Surrogate-model predictions

- cubic HfB₁₂ (111) deposited on rhombohedral TlSbTe₂ (011̄2): surrogate r2SCAN+rVV10 (remark: this method failed a lab check: work of separation) interfacial work of separation 1.03 J m⁻²
- rhombohedral Tl₂O (0001) deposited on rock-salt MgO (100): surrogate r2SCAN+rVV10 interfacial work of separation 0.49 J m⁻²
- I41md NbAs(101) on P42/mmc PtS(100): surrogate r2SCAN+rVV10 (remark: this method failed a lab check: work of separation) interfacial work of separation 2.33 J m⁻²
- fcc Au (111) deposited on orthorhombic CsCuO (100): surrogate r2SCAN+rVV10 (remark: this method failed a lab check: work of separation) interfacial work of separation 0.86 J m⁻²
- L12 VIr₃ (100) deposited on WC-type MoP (0001): surrogate r2SCAN+rVV10 interfacial work of separation 6.56 J m⁻²
- P6222 TaGe2(10-11) on Pnma LaBO3(100): surrogate r2SCAN+rVV10 (remark: this method failed a lab check: work of separation) interfacial work of separation 1.24 J m⁻²
- Pd (001) on an O-ended PdCoO₂ (0001) substrate: surrogate r2SCAN+rVV10 (remark: this method has passed no lab check, and failed one on pairs that react) interfacial work of separation 2.54 J m⁻²
- P63/mmc Dy(10-11) on F-43m BeSe(111)A: surrogate r2SCAN+rVV10 (remark: this method failed a lab check: work of separation) interfacial work of separation 1.97 J m⁻²
- AgMg (110) on a CeO₂ (110) substrate: surrogate r2SCAN+rVV10 (remark: this method failed a lab check: a work of adhesion's change between two substrates) interfacial work of separation 1.58 J m⁻²
- Mo (110) on a Si-ended V₃Si (111) substrate: surrogate r2SCAN+rVV10 (remark: this method has passed no lab check, and failed one on pairs that react) interfacial work of separation 4.53 J m⁻²
- P63/mmc Nb2GaC(0001) on Fm-3m Co2MnGe(111): surrogate r2SCAN+rVV10 interfacial work of separation 5.19 J m⁻²
- orthorhombic BaAg₂ (011) deposited on CaCu5-type YCo₅ (112̄1): surrogate r2SCAN+rVV10 interfacial work of separation 2.01 J m⁻²
- antifluorite Rh₂P (111) deposited on orthorhombic V₂C (010): surrogate r2SCAN+rVV10 interfacial work of separation 4.2 J m⁻²
- L12 Ni₃Si (110) deposited on spinel ZnRh₂O₄ (110): surrogate r2SCAN+rVV10 (remark: this method failed a lab check: work of separation) interfacial work of separation 3.67 J m⁻²
- orthorhombic SrSnO₃ (010) deposited on tetragonal BaTe₃ (001): surrogate r2SCAN+rVV10 interfacial work of separation 0.44 J m⁻²
- tetragonal MgF₂ (100) deposited on cubic Cs₂GeF₆ (110): surrogate r2SCAN+rVV10 interfacial work of separation 0.55 J m⁻²
- monoclinic TaSb₂ (001) deposited on pyrite-type PdSb₂ (110): surrogate r2SCAN+rVV10 interfacial work of separation 2.29 J m⁻²
- hexagonal Sr (101̄0) deposited on hexagonal YGa₂ (101̄1): surrogate r2SCAN+rVV10 interfacial work of separation 1.5 J m⁻²
- Pm-3m Sr3BiN(110) on F-43m SiC(110): surrogate r2SCAN+rVV10 interfacial work of separation 1.98 J m⁻²
- tetragonal CuAu (001) deposited on bcc Ra (110): surrogate r2SCAN+rVV10 interfacial work of separation 2.01 J m⁻²
- tetragonal Fe₂B (101) deposited on tetragonal Nb₃Si₂ (100): surrogate r2SCAN+rVV10 interfacial work of separation 4.03 J m⁻²
- Be (0001) on a TiSi (210) substrate: surrogate r2SCAN+rVV10 (remark: this method has passed no lab check, and failed one on pairs that react) interfacial work of separation 2.66 J m⁻²
- face-centered cubic Ag (111) deposited on scheelite CaWO₄ (101): surrogate r2SCAN+rVV10 (remark: this method failed a lab check: work of separation) interfacial work of separation 0.54 J m⁻²
- spinel ZnCr₂O₄ (110) deposited on hexagonal SrP (101̄0): surrogate r2SCAN+rVV10 interfacial work of separation 2.03 J m⁻²
- monoclinic SrBi₂O₄ (100) deposited on cubic SnTe (100): surrogate r2SCAN+rVV10 interfacial work of separation 0.31 J m⁻²
- trigonal Sm₂O₂Se (011̄1) deposited on tetragonal SrTiN₂ (001): surrogate r2SCAN+rVV10 interfacial work of separation 0.81 J m⁻²
- P4/mmm TaRu(110) on I4/mcm Hf2Ge(112): surrogate r2SCAN+rVV10 interfacial work of separation 3.9 J m⁻²
- tetragonal Mo₃B₂ (100) deposited on sodalite-type Ca₄Al₆O₁₃ (100): surrogate r2SCAN+rVV10 (remark: this method failed a lab check: work of separation) interfacial work of separation 1.6 J m⁻²
- hexagonal NiSb (101̄0) deposited on CrB-type NiB (111): surrogate r2SCAN+rVV10 interfacial work of separation 1.32 J m⁻²
- Fm-3m ZrO2(111) on Pnma BaI2(001): surrogate r2SCAN+rVV10 interfacial work of separation 0.38 J m⁻²
- La(001) on TaN(11−20) (ε-TaN structure): surrogate r2SCAN+rVV10 (remark: this method has passed no lab check, and failed one on pairs that react) interfacial work of separation 2.6 J m⁻²
- Fm-3m Mg2Si(110) on P4/nmm SnO(001): surrogate r2SCAN+rVV10 interfacial work of separation 0.41 J m⁻²